Machine-learning estimates, not calculations

Fm-3m Ag(110) on a Fd-3m Ti2C(110) substrate / ML-estimated r2SCAN+rVV10 / work of separation 3.4 J/m²